Cu (111)–molybdenum disilicide-structured MoSi₂ (001) interface; ML-r²SCAN+rVV10 (remark: this method failed a lab check); work of separation (WoS): 3.31 J/m²
Y3Cu4Si4 [Pbcn]; ML-DFT (r2SCAN); intrinsic resistivity at 300 K: 28.2 μΩ cm
orthorhombic Bi₁₂FeS₂₀ [No. 23]; ML-r²SCAN+U; predicted energy gap: 0.35 eV
crystalline Hf3ScN4 on amorphous ZrO2 with 4.5 O/nm² between them; ML-DFT (r2SCAN) (remark: a learned potential made the glass); unrelaxed Wad: 5.53 J/m²
non-crystalline Si₀.₅₅Sc₀.₃₁Ta₀.₁₁Sr₀.₀₃O₁.₈₇; ML-DFT (r2SCAN) (remark: a learned potential made the glass); per-atom formation energy: -3.15 eV atom⁻¹
rhombohedral AlLaO₃ [No. 167], Fe on the Al site (Fe_Al), in the growth environment that most promotes this defect; ML-r²SCAN with HSE06 band edges (remark: further charges may be stable); E_form (EF at midgap): 0.29 eV
manganese in silver at 400 K; ML-DFT (r2SCAN); Gibbs free energy of grain boundary segregation: -0.02 eV
orthorhombic La₆Pt₃Ru₉Tl₂ [No. 25]; ML-DFT (r2SCAN); intraband plasma frequency: 2.56 eV
monoclinic As₂InNaO₇ [No. 5]; ML-hybrid DFT (HSE06); ion-clamped dielectric constant: 2.93
orthorhombic Al₄Au₃Cu [No. 25]; ML-DFT (r2SCAN); shear modulus G: 42.7 GPa
L12 CuAu₃ (110)/palmierite-type Ba₃V₂O₈ (0001); ML-r²SCAN+rVV10 (remark: this method failed a lab check); work of interfacial separation: 0.82 J/m²
hexagonal Ba₁₂MgZn₅ [No. 194]; ML-DFT (r2SCAN); shear modulus G: 6.7 GPa
amorphous W51Ir49 oxynitride with 5% N; ML-r²SCAN+rVV10 (remark: a learned potential made the glass); energy of formation ΔEf: -1.82 eV atom⁻¹
non-crystalline Y₀.₆₄Si₀.₂₅Ti₀.₁₁O₁.₆₈; an ML model of a learned potential; volumetric mass density: 4.44 g cm⁻³
cubic FeS₂ (100) covered by cubic TiIr₃ (100); ML-r²SCAN+rVV10 with HSE06 band edges (remark: this method failed a lab check); electron Schottky barrier: 0.45 eV
non-crystalline SiZrOxNy (Si:Zr = 85:15, O:N = 69:31); ML-r²SCAN+rVV10 (remark: a learned potential made the glass); Young's modulus E: 116 GPa
tetragonal BeHgTe₂ [No. 122]; ML-DFT (r2SCAN); ε∞ (r2SCAN): 9.3
non-crystalline Hf₀.₅₆Al₀.₃₂Nb₀.₀₈Ta₀.₀₄O₁.₉; ML-DFT (r2SCAN) (remark: a learned potential made the glass); zero-frequency dielectric constant: 16.4
cubic GeMn₂S₄ [No. 227]; ML-DFT (r2SCAN); average linear thermal expansion coefficient at 300 K: 12.2 10⁻⁶/K
non-crystalline B₇₁P₂₉ (density 2.778 g/cm³); ML-DFT (r2SCAN) (remark: a learned potential made the glass); zero-frequency dielectric constant: 19.2
ScGa/Si (111) Schottky contact; ML-r²SCAN with HSE06 band edges (remark: this method failed a lab check); electron Schottky barrier: 0.26 eV
orthorhombic H₂LiNO₃S [No. 29]; ML-DFT (r2SCAN); static relative permittivity: 4.42
trigonal NaRu(SCN)₃·3H₂O [No. 147]; ML-hybrid DFT (HSE06); predicted energy gap: 3.85 eV
a-B₃₉Ga₁₈Ni₄₃; ML-DFT (r2SCAN) (remark: a learned potential made the glass); volumetric mass density: 7.13 g cm⁻³
SrCa2Ge3B2O12 [C2]; ML-DFT (r2SCAN); mh: 7.1 m_e
graphite/monolayer SnO contact; ML-r²SCAN+rVV10 with HSE06 band edges (remark: this method failed a lab check); electron Schottky barrier: 2.38 eV
cubic C₄HfW₃ [No. 221], (100) surface plane; ML-RPBE; ΔE_O (RPBE): -0.25 eV
non-crystalline Ga₄₄S₄₄Se₁₂; an ML model of a learned potential; volumetric mass density: 3.67 g cm⁻³
triclinic Ca₂K₆Mo₂O₁₅Ti₃ [No. 2]; ML-r²SCAN+U; shear modulus G: 68 GPa
amorphous Al57Ga33Zr10 oxide; ML-r²SCAN+rVV10 (remark: a learned potential made the glass); energy of formation ΔEf: -2.87 eV atom⁻¹
RbCoF4 [Pnma], (001) surface, from the bulk band edges; ML-r²SCAN+U+rVV10; VBM depth below vacuum: 8.27 eV
triclinic AgBr₃Cl₁₆Ge₈Rb₄Te [No. 1]; ML-HSEsol (remark: without LO-TO splitting); highest optical phonon frequency at Γ: 329 cm-1